Estimated by a model fitted to DFT

formula; space group; system; functional; remark; result
corundum (Al2O3); -; extra Cu atom between lattice sites and C on the O sublattice side by side; ML-HSE06; shallow levels aren't counted; ε(+5/+4) above the valence band maximum 1.23 eV
α-GaN; -; vacancy of N next to interstitial C; ML-HSE06; shallow levels aren't counted; ε(+1/0) above the valence band maximum 2.32 eV
CuAu-type InGaAs2; -; Cl on As's site next to Si on In's site, an ordered alloy; ML-estimated HSE06; shallow levels aren't counted; +2/+1 ionization level above the VBM 0.13 eV
HfZrO4; Pc; V_O-Fe_i pair, an ordered alloy; ML-estimated HSE06; shallow levels aren't counted; 0/-1 charge-state transition energy above the VBM 4.93 eV
c-Si; -; Pd-on-Si substitution and one N atom in an interstitial position on neighbouring sites; estimated HSE06; shallow levels aren't counted; +1/0 thermodynamic level (from VBM) 0.38 eV
β-Si3N4; -; Al on Si's site next to Ta on Si's site; ML-predicted HSE06; shallow levels aren't counted; position of the 0/-1 level above the VBM 4.39 eV
diamond (C); -; nearest-neighbor pair of an extra, interstitial Cu atom and an Al atom occupying a C site; ML-predicted HSE06; shallow levels aren't counted; energy of the +1/0 transition above the valence band top 0.36 eV
quartz (SiO2); P3221; aluminum at a silicon site next to arsenic on the oxygen site; ML-predicted HSE06; shallow levels aren't counted; thermodynamic +4/+2 level above the valence band 0.72 eV
zinc-blende SiGe; -; complex of one P atom in place of a host Ge atom and S substituting for Ge at nearest-neighbour separation, an ordered alloy; ML-HSE06; shallow levels aren't counted; energy of the +1/0 transition above the valence band top 1.04 eV
bixbyite In2O3; -; nearest-neighbor pair of interstitial carbon and titanium in place of one indium atom; ML-estimated HSE06; shallow levels aren't counted; position of the +5/+3 level above the VBM 1.4 eV
zinc-blende GaAs; F-43m; complex of substitutional fluorine on the arsenic sublattice and tellurium replacing an arsenic atom; estimated HSE06; shallow levels aren't counted; transition level for +1/-1 relative to the VBM 1.03 eV
4H-SiC; P63mc; Te at a C site next to a N interstitial; surrogate HSE06; shallow levels aren't counted; +2/+1 ionization level above the VBM 0.3 eV